Calculated results with some random noise added

| Formula | Symmetry | System | Method | Remark | Association energy (Al_{Hf}^• + La_{Hf}^× -> (Al_{Hf}–La_{Hf})^•, positive = bound) [eV] |
|---|---|---|---|---|---|
| monoclinic HfO2 | P21/c | Al on Hf's site next to La on Hf's site | approximate HSE06 | the host may rearrange around Al_Hf–La_Hf(+1); a lower state of Al_Hf–La_Hf(+1) may be missing; the host may rearrange around Al_Hf(+1) | 1.86 |